Neural-network predictions for possibly hypothetical materials (not simulated directly)

When Ti5Ge2Te2 in Cmce is calculated with ML-r2SCAN, the heat of formation is -0.74 eV/atom. When Y4PtSe3 in Cmcm is calculated with ML-r2SCAN+D4, the heat of formation is -1.87 eV/atom. When interstitial Cl in Nb2Te3SeI4 in P1 is calculated with an ML model of the study of a defect (r2SCAN+rVV10, against HSE06's band edges) (remark: further charges may be stable), the defect formation energy at mid-gap under the most favorable growth conditions is 1.68 eV. We ran ML-r2SCAN on NaCa3SiS3 in P-42m and found that its G is 30.5 GPa. When N on the Te site in Hf2N2Te in Immm is calculated with ML-DD-RSH-CAM (remark: further charges may be stable), the (0/-1) acceptor level above the valence band is 0.18 eV. We ran ML-HSE06 on a vacancy on the Li sublattice in LiAgPuS3 in P21/m (remark: further charges may be stable) and found that its (0/-1) acceptor level above the valence band is 0.13 eV. When Mg vacancy in RbBa5Mg2TaS10 in C2 (in the growth that favours it most) is calculated with ML-r2SCAN+rVV10 with HSE06 band edges (remark: further charges may be stable), the defect formation energy at mid-gap is 1.19 eV. When Ta3ZnAl2 in Cmmm is calculated with ML-r2SCAN, the bulk elastic modulus is 167 GPa.